Estimated by a model fitted to DFT

formula & functional & remark & work of separation [J m-2] \\
\hline
cubic TaIr$_{3}$(111) deposited on monoclinic Te$_{2}$O$_{5}$(001) & ML-predicted r²SCAN+rVV10 & this method failed a lab check: work of separation & 2.03 \\
tetragonal TiGa$_{3}$(001) deposited on hexagonal Ti$_{2}$InN(0001) & ML-predicted r²SCAN+rVV10 & - & 4.31 \\
interface between Os(0001) and Y-terminated YB$_{2}$(11$\bar{2}$1) (aluminium diboride structure) & ML-predicted r²SCAN+rVV10 & this method has passed no lab check, and failed one on pairs that react & 2.8 \\
orthorhombic BaPd(010) deposited on hexagonal Cd(10$\bar{1}$0) & ML-predicted r²SCAN+rVV10 & - & 1.24 \\
orthorhombic InGaN$_{2}$(100) [wurtzite (11-20)] deposited on orthorhombic Sr$_{3}$Sn$_{2}$O$_{7}$(100) & ML-predicted r²SCAN+rVV10 & - & 2.17 \\
hexagonal C(0001) deposited on CuAu-type NbIr(100) & ML-predicted r²SCAN+rVV10 & - & 1.74 \\
tetragonal TaTe$_{4}$(100) deposited on orthorhombic Ti$_{9}$Se$_{2}$(010) & ML-predicted r²SCAN+rVV10 & - & 1.79 \\
Cmcm YSi(111) on P-3m1 SrZn2P2(0001) & ML-predicted r²SCAN+rVV10 & this method failed a lab check: work of separation & 1.48 \\
BaHCl (001) (P4/nmm)/K2PtCl6 (100) (Fm-3m) junction & ML-predicted r²SCAN+rVV10 & - & 0.18 \\
α-Al(110) deposited on cubic BN(110) & ML-predicted r²SCAN+rVV10 & this method failed a lab check: work of separation & 1.08 \\
cubic Laves phase YPt$_{2}$(100) deposited on hexagonal Re(10$\bar{1}$0) & ML-predicted r²SCAN+rVV10 & - & 3.58 \\
rhombohedral RbSmO$_{2}$(0001) deposited on rhombohedral Sb$_{2}$TeSe$_{2}$(0001) & ML-predicted r²SCAN+rVV10 & - & 0.34 \\
tetragonal TaP(101) deposited on rhombohedral Ba$_{3}$As$_{2}$O$_{8}$(0001) & ML-predicted r²SCAN+rVV10 & this method failed a lab check: work of separation & 0.36 \\
cubic ScAl$_{3}$(110) deposited on β-SiB$_{3}$(110) & ML-predicted r²SCAN+rVV10 & this method failed a lab check: work of separation & 2.74 \\
chalcopyrite AgAlTe$_{2}$(101) deposited on tetragonal CaO$_{2}$(001) & ML-predicted r²SCAN+rVV10 & - & 0.38 \\
bct Pa(101) deposited on α-B$_{6}$O(10$\bar{1}$1) & ML-predicted r²SCAN+rVV10 & this method failed a lab check: work of separation & 4.37 \\
cubic ZrMo$_{2}$(110) deposited on B2 YbIn(110) & ML-predicted r²SCAN+rVV10 & - & 3.02 \\
Pm-3m RbCaF3(110) on Ibam SiSe2(010) & ML-predicted r²SCAN+rVV10 & - & 0.26 \\
rhombohedral AgScO$_{2}$(0001) deposited on tetragonal SrWO$_{4}$(101) & ML-predicted r²SCAN+rVV10 & - & 1.13 \\
tetragonal ZnGa$_{2}$Te$_{4}$(100) deposited on hexagonal InN(11$\bar{2}$0) & ML-predicted r²SCAN+rVV10 & - & 0.54 \\
orthorhombic Pd$_{3}$B(001) deposited on rhombohedral CaCN$_{2}$(01$\bar{1}$2) & ML-predicted r²SCAN+rVV10 & this method failed a lab check: work of separation & 1.05 \\
interface between Rh(111) and Al-terminated Ti$_{3}$AlC$_{2}$(0001) (312 MAX structure) & ML-predicted r²SCAN+rVV10 & this method has passed no lab check, and failed one on pairs that react & 4.95 \\
hexagonal CaAgAs(10$\bar{1}$0) deposited on trigonal CaMg$_{2}$Sb$_{2}$(10$\bar{1}$1) & ML-predicted r²SCAN+rVV10 & - & 1.06 \\
cubic VH$_{2}$(110) deposited on face-centered cubic Ag(110) & ML-predicted r²SCAN+rVV10 & - & 2.28 \\
CsCl-type HoMg(100) deposited on monoclinic NbAs$_{2}$(20$\bar{1}$) & ML-predicted r²SCAN+rVV10 & - & 3.1 \\
tetragonal Pt$_{2}$Si(101) deposited on cubic HfRu(111) & ML-predicted r²SCAN+rVV10 & - & 3.91 \\
cubic ScAl$_{3}$(110) deposited on body-centered cubic Na(110) & ML-predicted r²SCAN+rVV10 & - & 0.98 \\
orthorhombic Cu$_{2}$GeTe$_{3}$(121) deposited on tetragonal CuAu(001) & ML-predicted r²SCAN+rVV10 & - & 2.12 \\
Pm-3m CuAu3(111) on P-6m2 WC(11-20) & ML-predicted r²SCAN+rVV10 & - & 3.32 \\
Co(0001) on NbSi2(0001) (C40 structure) & ML-predicted r²SCAN+rVV10 & this method has passed no lab check, and failed one on pairs that react & 4.26 \\
cubic CdS(110) deposited on trigonal BaMg$_{2}$Sb$_{2}$(0001) & ML-predicted r²SCAN+rVV10 & - & 0.84 \\
P63/mmc Sr(0001) on Pm-3m PdCu3(100) & ML-predicted r²SCAN+rVV10 & - & 2.33 \\